Values estimated by a neural network for materials that may not exist.

[ML-r2SCAN+rVV10 with HSE06 band edges] cubic NaF(100)/orthorhombic Bi2SiO5(100) heterojunction: hole barrier from the film into the substrate = -2.26 eV
[an ML model of a dielectric-dependent hybrid+SOC] CaTiO3/YInO3 interface, strained to Ba0.5Sr0.5TiO3 (001) (remark: this method failed a lab check): electron barrier from the first layer into the second layer = 1.20 eV
[ML-DFT-r2SCAN] AgRuF6 in #148: effective mass of electrons = 9.3 m0
[ML-DFT-HSE06] RbTlSb in #12: predicted energy gap = 0.14 eV
[ML-DFT-r2SCAN] SrAu5Si2Bi in #166: ħω_p = 4.56 eV
[an ML model of a dielectric-dependent hybrid+SOC] KNbO3/CaTiO3 interface, strained to GdScO3 (001) (remark: this method failed a lab check): hole barrier from the first layer into the second layer = -0.01 eV
[ML-r2SCAN+rVV10 with HSE06 band edges] Au(001) on a CuAlO2(01−12) (delafossite structure) substrate: n-type barrier height = 1.96 eV
[ML-DFT-r2SCAN] SrCoNiZn2 in #44: shear modulus of elasticity = 29.1 GPa
[ML-DFT-r2SCAN] Sr6Y3Al7Zn6Ge4 in #191: resistivity ρ at 300 K = 56 μΩ cm
[ML-DFT-r2SCAN] NiAl5Zn6 in Immm: ħω_p = 7.24 eV
[ML-DFT-r2SCAN] Sr5Ir2Ga5 in #12: ħω_p = 2.80 eV
[ML-r2SCAN+rVV10 with HSE06 band edges] anti-Ruddlesden-Popper Ca4P2O(101)/orthorhombic Bi2S3(100) heterojunction: hole barrier from the film into the substrate = 1.23 eV
[ML-r2SCAN+rVV10 with HSE06 band edges] monolayer WSi2N4 supported on Rh(110) (remark: this method failed a lab check): n-type barrier height = 0.72 eV
[ML-r2SCAN+rVV10] C2Au6O6Ca in #19: effective mass of electrons = 1.09 m0
[ML-r2SCAN+rVV10] Na2In2SiSe6 in Cc: predicted energy gap = 2.08 eV
[ML-r2SCAN on a learned potential's paths] KTlO2 in #166, K vacancy diffusion, ion charge: 1, path: the easiest: activation energy for migration = 0.55 eV
[ML-DFT-r2SCAN] 4H-SiC(0001) covered by CaSi: specific interfacial energy = 1.91 J/m²
[ML-r2SCAN+rVV10 with HSE06 band edges] Sb(0001) on a ZrO2(210) (polar orthorhombic hafnia structure) substrate: n-type barrier height = 2.46 eV
[ML-DFT-r2SCAN] TaPtGe (113) surface in #129: E_surf = 1.37 J/m²
[ML-r2SCAN+rVV10] Pt6H5O4N3 in #14: shear modulus of elasticity = 56 GPa
[ML-DFT-r2SCAN] YLa2N in #135: shear modulus of elasticity = 30.3 GPa
[ML-DFT-r2SCAN] Ho2BeGe2 in #127: resistivity ρ at 300 K = 36.1 μΩ cm
[ML-HSE06+SOC] Al0.3125Ga0.6875P/AlAs0.5625Sb0.4375 on GaSb(001) (remark: this method failed a lab check): electron barrier from the first layer into the second layer = 0.59 eV
[ML-HSE06+SOC] In0.125Ga0.875As0.6875Sb0.3125/GaAs0.3125Sb0.6875 on Ge(110) (remark: this method failed a lab check): hole barrier from the first layer into the second layer = -0.32 eV
[ML-DFT-r2SCAN] GaAlUO6 in #15, T = 300 K: isotopically pure κ_ph = 6.6 W/mK
[ML-DFT-r2SCAN] LaAlSi2TeO10 (100) surface in #13, from the bulk band edges: E_vac − E_VBM = 7.86 eV
[ML-DFT-r2SCAN] SrPu(VO4)2 in #12: m_h* = 9.4 m0
[ML-r2SCAN with hybrid band edges] Si0.8Hf0.2O1.71N0.19/SiGe3 insulator-semiconductor interface (remark: a learned potential made the glass; this method failed a lab check): conduction band offset (CBO, the insulator minus the semiconductor) = 3.41 eV
[ML-DFT-HSE06] Na6Np2AlSn2F24 in #146: predicted energy gap = 2.91 eV
[ML-r2SCAN+rVV10 with HSE06 band edges] CuZn(110) on a MgCO3(10−14) (calcite structure) substrate: n-type barrier height = 2.85 eV
[ML-DFT-r2SCAN] SrZr3Pd8Pt4 in #38: ΔH_f = -0.82 eV atom⁻¹
[ML-RPBE] ordered Zr0.5Ti0.5B2 (11-21) surface in #191: ΔE_N (RPBE) = -1.42 eV